formula	symmetry	system	functional	remark	result
rhombohedral NbOCl	R3m	-	ML-r²SCAN	-	static permittivity 10.1
orthorhombic WLiSbS4	Imma	-	ML-HSE	-	predicted band gap 0.34 eV
Nb4Ni2PdSe12 in bilayer form	-	-	ML-r2SCAN+rVV10	this method failed a lab check	work of separation 0.347 J/m²
non-crystalline YOxNy (O:N = 15:85)	-	-	ML-r2SCAN+rVV10	a learned potential made the glass	Young's modulus 98 GPa
Cd4BeSe5	I-4	Hg on Cd's site, in the growth that favours it most	ML-r2SCAN+rVV10 with HSE06 band edges	further charges may be stable	formation energy with Fermi level in mid gap 0.13 eV
InAs0.75Sb0.25/In0.8125Ga0.1875As0.8125Sb0.1875 interface on a (001) InP substrate	-	-	ML-HSE06 + SOC	this method failed a lab check	hole barrier from the first layer into the second 0.14 eV
tetragonal Ca2SeF2	I4/mmm	(001) slab	ML-r2SCAN+rVV10	-	ionization potential 6.46 eV
monoclinic Os2ErSeBr5Cl12	C2/c	T/K = 300	ML-r2SCAN+rVV10	-	isotopically pure lattice thermal conductivity 0.43 W/(m K)